{"compound": "orthorhombic Ba₄FeTi₂O₁₀", "space_group": "#64", "system": "temperature: 300 K", "method": "ML-r²SCAN+U", "kL (no isotope scattering) [W/m·K]": 1.9}
{"compound": "Al5As4P", "space_group": "I-4m2", "system": "temperature: 300", "method": "ML-r²SCAN", "isotopically pure average lattice thermal conductivity at room temperature (r2SCAN, BTE) [W/m·K]": 61}
{"compound": "orthorhombic Zn₂SnO₄", "space_group": "#74", "method": "ML-r²SCAN", "isotopically pure average lattice thermal conductivity at room temperature (r2SCAN, BTE) [W/m·K]": 13}
{"compound": "tetragonal ZnP₂", "space_group": "#92", "system": "temperature: 300 K", "method": "ML-r²SCAN+rVV10", "kL (no isotope scattering) [W/m·K]": 20}
{"compound": "orthorhombic CaMg₂WN₄", "space_group": "#31", "method": "ML-r²SCAN", "isotopically pure average lattice thermal conductivity at room temperature (r2SCAN, BTE) [W/m·K]": 17}
{"compound": "tetragonal Zn₂SnSiAs₄", "space_group": "#82", "system": "temperature: 300 K", "method": "ML-r²SCAN", "kL (no isotope scattering) [W/m·K]": 16}
{"compound": "tetragonal Hg₂GeS₄", "space_group": "#121", "method": "ML-r²SCAN", "isotopically pure average lattice thermal conductivity at room temperature (r2SCAN, BTE) [W/m·K]": 0.7}
{"compound": "triclinic BaAg₂Te₂", "space_group": "#2", "system": "temperature: 300 K", "method": "ML-r²SCAN", "kL (no isotope scattering) [W/m·K]": 0.4}